Within ML-r²SCAN, Co5Al4Sn (P4/mmm) is found to have a volume-normalised absorption cross-section of a small spherical particle in water over 700–1350 nm of 7.08 μm²/μm³.
Within ML-r²SCAN, Co2La4C5 (Pmm2) is found to have a volume-normalised absorption cross-section of a small spherical particle in water over 700–1350 nm of 5.33 μm²/μm³.